ML-r2SCAN+D3 predicts that a-As31Te69 (at.%) (remark: a learned potential made the glass) has a predicted Eg (without band tails) of 0.93 eV. ML-r2SCAN+rVV10 with HSE06 band edges gives a CoSi2(111) contact to SnSe2 monolayer (remark: this method failed a lab check) an electron injection barrier of -0.02 eV. ML-DFT (PBEsol) predicts that Sn4Ta3Zr6C6 (P-3m1, trigonal) has a resistivity ρ at 300 K of 20.5 micro-ohm cm. an ML model of the study of adsorption in HSE06 (starting from r2SCAN's structures) predicts that the (001) surface of K6SrBi (P21/m) has an energy of oxygen adsorption with the Heyd–Scuseria–Ernzerhof (HSE06) functional of -0.82 eV. an ML model of a dielectric-dependent hybrid + spin-orbit coupling gives the LaScO3/SrHfO3 heterojunction grown on SrSnO3(001) (remark: this method failed a lab check) a ΔEc (second layer relative to the first layer) of -0.30 eV. ML-HSE06 hybrid DFT gives Li3AgTa2Nb2O12 (Pn-3) an optical dielectric constant of 5.00. ML-r2SCAN meta-GGA gives a-Al0.5Si0.5O1.045N0.47 (remark: a learned potential made the glass) a low-frequency dielectric constant of 7.5. an ML model of a dielectric-dependent hybrid + spin-orbit coupling predicts that the β-AlIn0.5Ga0.5O3/β-Al0.5In0.5GaO3 heterojunction grown on β-Al0.75Ga1.25O3(−201) (remark: this method failed a lab check) has a ΔEv (first layer relative to the second layer) of -0.18 eV. ML-r2SCAN meta-GGA gives Hf6NbN8 (Fm-3m, cubic) a shear elastic modulus of 182 GPa. ML-r2SCAN meta-GGA gives amorphous Co55Si45 oxynitride with 15% N (remark: a learned potential made the glass) a low-frequency dielectric constant of 8.3. ML-r2SCAN meta-GGA predicts that Pt2Si on SiGe(110) has a γ_int of 0.56 J/m². ML-r2SCAN+rVV10 predicts that I-4 Ni3P(110)/R-3m NiBr2(0001) (remark: this method failed a lab check) has a W_sep of 0.50 J/m².